Neural-network predictions for real and hypothetical materials.

[ML-DFT (LDA)] Li3As4Pd2 (P4/mmm): bulk modulus = 84 GPa
[ML-DFT (r2SCAN)] Ti3MoSi4 (Amm2): bulk modulus = 171 GPa